Ga2NiRhSr (I-4m2) was studied in ML-DFT (r2SCAN), where its reflectance (450 nm) equals 50 %.

AgAsSr (P6_3/mmc) was studied in ML-r²SCAN+rVV10 shifted to the HSE06 gap, where its direct absorption at 589 nm equals 14 per μm.